These calculated values have been blurred a little, so none is exact

* HfZrO4 (Pc), Ga migration by the interstitial mechanism, ordered ferroelectric, charge +3: approximate r2SCAN energy barrier for migration along [1 0 0] 1.95 eV
* cadmium(II) telluride, migration of the Sc_Cd–V_Cd pair, singly negative: approximate r2SCAN migration energy (Em) for three-dimensional transport 0.86 eV